Surrogate-model predictions

silicon carbide (P6$_3$mc), titanium hopping between interstitial positions, 4H, neutral charge state
functional: ML-predicted hybrid DFT (HSE06)
migration barrier: 2.96 eV

β-silicon nitride (P6$_3$/m), magnesium–carbon defect pair (Mg$_{\mathrm{Si}}$–C$_{\mathrm{i}}$)
functional: ML-predicted hybrid DFT (HSE06)
pair binding energy for Mg$_{\mathrm{Si}}$′′ + C$_{\mathrm{i}}^{×}$ ⇌ (Mg$_{\mathrm{Si}}$–C$_{\mathrm{i}}$)′′ (positive = bound): 0.64 eV

2H-molybdenum disulphide (P6$_3$/mmc), rhenium–silicon defect pair (ReMo–SiS)
functional: ML-hybrid DFT (HSE06)
remark: shallow levels aren't counted
ε(0/-) − E$_v$: 0.89 eV

cadmium telluride (F-43m), rhenium hopping between interstitial positions, zinc-blende, neutral charge state
functional: ML-hybrid DFT (HSE06)
migration barrier: 0.92 eV

alpha-quartz SiO2 (P3221), Ca on Si's site next to F on O's site
functional: ML-predicted hybrid DFT (HSE06)
pair binding energy for Ca$_{\mathrm{Si}}$′′ + F$_{\mathrm{O}}^{•}$ ⇌ (Ca$_{\mathrm{Si}}$–F$_{\mathrm{O}}$)′ (positive = bound): 4.2 eV

α-aluminum oxide, germanium–carbon defect pair (Ge$_{\mathrm{Al}}$–C$_{\mathrm{i}}$)
functional: estimated hybrid DFT (HSE06)
pair binding energy for n-type limit, E$_F$ = E$_c$ (positive = bound): 0.01 eV

m-hafnia, silver–nitrogen defect pair (Ag$_{\mathrm{Hf}}$–N$_{\mathrm{i}}$)
functional: estimated hybrid DFT (HSE06)
pair binding energy for neutral defects (positive = bound): 4.51 eV

zinc-blende InP (F-43m), Ta on In's site next to Ta on In's site
functional: ML-estimated hybrid DFT (HSE06)
pair binding energy for E$_F$ = E$_v$ + E$_g$/2 (positive = bound): -0.43 eV

B4 zinc oxide, lithium–oxygen defect pair (Li$_{\mathrm{i}}$–O$_{\mathrm{i}}$)
functional: ML-predicted hybrid DFT (HSE06)
pair binding energy for n-type limit, E$_F$ = E$_c$ (positive = bound): 0.26 eV

hexagonal boron nitride, beryllium–cadmium defect pair (BeB–CdB)
functional: ML-hybrid DFT (HSE06)
pair binding energy for neutral defects (positive = bound): 1.47 eV

monoclinic ZrO2 (P21/c), B on Zr's site next to Si on Zr's site
functional: ML-estimated hybrid DFT (HSE06)
remark: shallow levels aren't counted
ε(0/-) − E$_v$: 1.13 eV

bixbyite indium(III) oxide (Ia-3), silver–molybdenum defect pair (AgIn–MoIn)
functional: ML-hybrid DFT (HSE06)
pair binding energy for Ag$_{\mathrm{In}}$′ + Mo$_{\mathrm{In}}^{•••}$ ⇌ (Ag$_{\mathrm{In}}$–Mo$_{\mathrm{In}}$)$^{••}$ (positive = bound): 1.56 eV

hexagonal gallium nitride, manganese–nitrogen defect pair (Mn$_{\mathrm{i}}$–N$_{\mathrm{i}}$)
functional: ML-estimated hybrid DFT (HSE06)
remark: shallow levels aren't counted
ε(2+/+) − E$_v$: 1.41 eV

CuAu-I ordered InGaAs$_2$ (P-4m2), lanthanum–phosphorus defect pair (LaGa–PIn), compositionally ordered alloy
functional: ML-hybrid DFT (HSE06)
pair binding energy for p-type limit, E$_F$ = E$_v$ (positive = bound): 0.37 eV

HfZrO4 (Pc), Ge on Zr's site next to interstitial O, an ordered alloy
functional: ML-predicted hybrid DFT (HSE06)
pair binding energy for neutral defects (positive = bound): 0.52 eV

cubic Sc2O3 (Ia-3), Cl on O's site next to interstitial C
functional: ML-predicted hybrid DFT (HSE06)
pair binding energy for Cl$_{\mathrm{O}}^{•}$ + C$_{\mathrm{i}}$′′ ⇌ (Cl$_{\mathrm{O}}$–C$_{\mathrm{i}}$)′ (positive = bound): 1.1 eV

gallium phosphide (F-43m), hafnium hopping between interstitial positions, zinc-blende, 1+ charge state
functional: ML-predicted hybrid DFT (HSE06)
migration barrier: 1.88 eV

silicon-I, gold–nitrogen defect pair (Au$_{\mathrm{Si}}$–N$_{\mathrm{i}}$)
functional: estimated hybrid DFT (HSE06)
pair binding energy for Au$_{\mathrm{Si}}^{×}$ + N$_{\mathrm{i}}^{×}$ ⇌ (Au$_{\mathrm{Si}}$–N$_{\mathrm{i}}$)$^{×}$ (positive = bound): 1.46 eV

zinc-blende GaAs (F-43m), Cl on As's site next to Sn on Ga's site
functional: ML-estimated hybrid DFT (HSE06)
pair binding energy for Cl$_{\mathrm{As}}^{•}$ + Sn$_{\mathrm{Ga}}^{•}$ ⇌ (Cl$_{\mathrm{As}}$–Sn$_{\mathrm{Ga}}$)$^{••}$ (positive = bound): -0.12 eV

hafnium silicate (I4$_1$/amd), phosphorus hopping between interstitial positions, zircon-type, 3+ charge state
functional: estimated DFT (r2SCAN)
migration barrier: 1.59 eV

tungstenite (tungsten disulfide) (P6$_3$/mmc), silicon–vacancy defect pair (SiW–VW)
functional: ML-hybrid DFT (HSE06)
pair binding energy for neutral defects (positive = bound): 0.88 eV

rutile germania (P4$_2$/mnm), magnesium–copper defect pair (Mg$_{\mathrm{Ge}}$–Cu$_{\mathrm{i}}$)
functional: ML-estimated hybrid DFT (HSE06)
pair binding energy for Mg$_{\mathrm{Ge}}$′′ + Cu$_{\mathrm{i}}^{••}$ ⇌ (Mg$_{\mathrm{Ge}}$–Cu$_{\mathrm{i}}$)$^{×}$ (positive = bound): 2.3 eV

rutile TiO2 (P42/mnm), Be on Ti's site next to Sb on Ti's site
functional: ML-estimated hybrid DFT (HSE06)
pair binding energy for Be$_{\mathrm{Ti}}^{•}$ + Sb$_{\mathrm{Ti}}^{•}$ ⇌ (Be$_{\mathrm{Ti}}$–Sb$_{\mathrm{Ti}}$)$^{••}$ (positive = bound): 0.19 eV

boron arsenide (F-43m), lutetium hopping between interstitial positions, zinc-blende, 1+ charge state
functional: surrogate DFT (r2SCAN)
migration barrier: 2.41 eV

wurtzite AlN (P63mc), Ag on Al's site next to interstitial N
functional: ML-hybrid DFT (HSE06)
remark: shallow levels aren't counted
E$_c$ − ε(3-/5-): 0.03 eV

fluorite calcium fluoride, arsenic–vacancy defect pair (AsF–VF)
functional: surrogate hybrid DFT (HSE06)
pair binding energy for As$_{\mathrm{F}}$′ + V$_{\mathrm{F}}^{•}$ ⇌ (As$_{\mathrm{F}}$–V$_{\mathrm{F}}$)$^{×}$ (positive = bound): 1.77 eV

ZrSiO4 (I41/amd), Cd on Si's site next to Mn on Zr's site
functional: ML-predicted hybrid DFT (HSE06)
pair binding energy for Cd$_{\mathrm{Si}}$′ + Mn$_{\mathrm{Zr}}^{×}$ ⇌ (Cd$_{\mathrm{Si}}$–Mn$_{\mathrm{Zr}}$)′ (positive = bound): 0.89 eV

cubic Y2O3 (Ia-3), P on O's site next to P on O's site
functional: ML-estimated hybrid DFT (HSE06)
pair binding energy for neutral defects (positive = bound): 2.21 eV

carbon (Fd-3m), bromine–phosphorus defect pair (BrC–PC)
functional: surrogate hybrid DFT (HSE06)
pair binding energy for Br$_{\mathrm{C}}$′ + P$_{\mathrm{C}}^{×}$ + e⁻ ⇌ (Br$_{\mathrm{C}}$–P$_{\mathrm{C}}$)′′ (positive = bound): 2.19 eV

A-type lanthana, aluminum–cobalt defect pair (Al$_{\mathrm{La}}$–Co$_{\mathrm{i}}$)
functional: surrogate hybrid DFT (HSE06)
pair binding energy for Al$_{\mathrm{La}}^{×}$ + Co$_{\mathrm{i}}^{••}$ ⇌ (Al$_{\mathrm{La}}$–Co$_{\mathrm{i}}$)$^{••}$ (positive = bound): 0.66 eV

IGZO (P2/m), gallium–niobium defect pair (GaZn–NbZn), compositionally ordered alloy
functional: ML-predicted hybrid DFT (HSE06)
remark: shallow levels aren't counted
ε(4+/3+) − E$_v$: 1.86 eV

zinc-blende GaSb (F-43m), Ba on Ga's site next to interstitial Mn
functional: estimated hybrid DFT (HSE06)
pair binding energy for neutral defects (positive = bound): 0.91 eV